Calculated results with some random noise added

- zircon-type ZrSiO₄, interstitial helium diffusion, q=0: approximate hybrid DFT (HSE06) migration barrier along [0 0 1] 0.08 eV
- InP [F-43m], Ga migration by the interstitial mechanism, zinc-blende, charge +3: approximate DFT (r2SCAN) 3D migration barrier 1.74 eV